Estimates, from a fitted model

For each compound: ML-estimated polycrystalline bulk modulus [GPa]; ML-estimated thermal conductivity λ [W/(m K)]; ML-estimated melting point [K]; ML-estimated shear modulus [GPa]
In0.78Hg0.22 | 40.3, 41.8, 380, 6.9
CsGeNO | 52, 2.79, 1200, 25.6
Mg2Ta | 80, 18.9, 1400, 44.0
Fe0.66Rh0.34 | 172, 58, 1700, 67
Li2C | 46.0, 18.1, 1100, 32.9
KHo2AgO4 | 105, 2.14, 1800, 45.6
CrNd2O6 | 113, 2.68, 1800, 40.7
GaO2Rb | 74, 4.24, 1700, 32.8